Learned estimates of DFT results (not calculations)

[ML-DFT (r2SCAN)] amorphous Al50Si28La22 oxide (remark: a learned potential made the glass): formation energy E_f = -3.23 eV/atom
[ML-r2SCAN+D3] a-Ga27Sb33Te40 (at.%) (remark: a learned potential made the glass): formation energy E_f = -0.15 eV/atom
[ML-DFT (r2SCAN)] amorphous Si47Y41Al12 oxynitride with 40% N (remark: a learned potential made the glass): formation energy E_f = -2.53 eV/atom
[ML-DFT (r2SCAN)] a-La0.5Si0.5O1.209N0.361 (remark: a learned potential made the glass): formation energy E_f = -2.90 eV/atom
[ML-DFT (r2SCAN)] amorphous As46Al43Ti11 oxide (remark: a learned potential made the glass): formation energy E_f = -2.57 eV/atom
[ML-r2SCAN+D3] a-Ge32Si21Te6S41 (at.%) (remark: a learned potential made the glass): formation energy E_f = -0.24 eV/atom
[ML-r2SCAN+D3] a-Si14Te73Se13 (at.%) (remark: a learned potential made the glass): formation energy E_f = 0.01 eV/atom
[ML-r2SCAN+D3] a-Ge34Sb17Te29Se20 (at.%) (remark: a learned potential made the glass): formation energy E_f = -0.01 eV/atom